Values estimated by a neural network for known or invented materials (not simulated directly).

ML-DFT (r2SCAN) run on (112)-oriented Pt2CuGa surface [I4/mmm] finished: meta-GGA (r2SCAN) adsorption energy for *O = 1.00 eV